Please note that all values here are machine-learned estimates of the indicated method's results, not actual calculations or measurements. Some random noise has been added.

The surrogate HSE06 prediction for the E_bind for neutral pair from neutral constituents (isolated defects minus complex) of the Te-Ge pair (Te_S–Ge_Zn) in cubic SZn is 1.21 eV.
As for the nitrogen-platinum pair (NSi–PtGe) in zincblende Si0.5Ge0.5 (chemically ordered alloy), the complex binding energy for neutral pair from neutral constituents (positive = bound) with surrogate HSE06 comes out at 1.5 eV.
Turning to the In2Sn2V complex in diamond-cubic germanium (Fd$\bar{3}$m), the surrogate HSE06 total neutral-cluster binding energy amounts to 3.37 eV.
In this work, the E_bind for neutral pair from neutral constituents (energy released on pairing) for the F-Cl pair (F_O–Cl_i) in C-type scandium oxide at the surrogate HSE06 level is about 4.2 eV.
The surrogate HSE06 E_b for neutral defects (energy released on pairing) for a N substitutional on O paired with interstitial N in θ-alumina is 2.7 eV.
The surrogate r²SCAN work of adhesion (energy per area to part the interface into relaxed surfaces, leaving the impurity where the energy is lower) for a layer of V(110) on a substrate of lithium niobate-structured LiTaO3(10-10) with Al at 9.2 atoms per nm² sandwiched between them (remark: not checked against measurements) is 1.0 J m-2.
At the surrogate r²SCAN level, the bulk-to-interface transfer energy (dopant energy at the best interface site minus that in the semiconductor) for the Co interstitial placed at the ScSi-on-Si(111) interface (remark: an idealized interface) is about -1.9 eV.
